At the ML-r2SCAN+rVV10 level, NaGaTe2(130) surface (Fdd2) shows a surface energy of 0.36 J/m2.
According to ML-GGA-PBEsol, Ti5RhSb3(10-10) surface (P6_3/mcm) has a surface energy of 1.14 J/m2.
According to ML-r2SCAN+rVV10, Au2Zn3(001) surface (Cmcm) has a surface energy of 1.12 J/m2.
According to ML-r²SCAN, Sn15CH64(11-1) surface (P1) has a surface energy of 0.03 J/m2.
At the ML-r²SCAN level, La5AuTe4(110) surface (C2/m) shows a surface energy of 0.63 J/m2.
According to ML-r²SCAN, Y18Zn2PtAu(11-22) surface (P3m1) has a surface energy of 1.09 J/m2.
According to ML-GGA-PBEsol, Cs8SrIr6(11-20) surface (R-3) has a surface energy of 0.16 J/m2.
At the ML-r²SCAN level, the (010) surface of Zr2CuZn3 (Cm) shows a surface energy of 1.81 J/m2.
According to ML-r2SCAN+rVV10, Na5MoSbSe8(110) surface (Pnc2) has a surface energy of 0.29 J/m2.
At the ML-r2SCAN+rVV10 level, Cu6CoO8(311) surface (Fm-3m) shows a surface energy of 1.19 J/m2.
At the ML-r²SCAN level, Pt3As2GeSi3(031) surface (Imm2) shows a surface energy of 0.96 J/m2.
At the ML-r²SCAN level, the (111) surface of RuTaGa2 (Fm-3m) shows a surface energy of 0.97 J/m2.